Rough figures, taken from calculations and perturbed at random.

This section concerns interfacial Cu_i in GaAs/Ge(001) (0.78×10¹⁴ per cm²) (remark: another sort of site lies lower), whose segregation energy from bulk GaAs in approximate r2SCAN is -0.35 eV.
For the crystalline Pt3Ti/Al2O3 interface, with 7 O/nm² at the interface (remark: a learned potential made the glass), the approximate r2SCAN unrelaxed interfacial separation energy per unit area is about 2.39 J/m².
The metastable (0/−1) charge transition level below the CBM that approximate HSE06 assigns to the complex formed by B incorporated on the Si sublattice and As incorporated on the Si sublattice in alpha-quartz silica (P3_221) is 2.21 eV.
Using approximate PBE0, we find that the (−1/−3) charge transition level above the VBM for the complex formed by an interstitial H atom and Mg incorporated on the Hf sublattice in monoclinic hafnium oxide is 5.15 eV.
With approximate HSE06, the (−2/−3) charge transition level below the CBM for the complex formed by the Sn vacancy and Nb incorporated on the Sn sublattice in rutile tin dioxide (P4_2/mnm) (remark: Nb_Sn–v_Sn can rearrange into a lower defect) is about 0.4 eV.
System: a substitutional Be impurity (Ge or Si site) at the Ge-on-Si(110) interface (1.59×10¹⁴ per cm²); functional: approximate r2SCAN; ΔE_seg (bulk Si → interface): -1.18 eV.
When the Ge0.6875Si0.3125/Ge heterojunction, strained to Ge (110) is treated with approximate HSE06 with spin–orbit coupling, the valence band offset of the first layer with respect to the second layer is 0.15 eV.
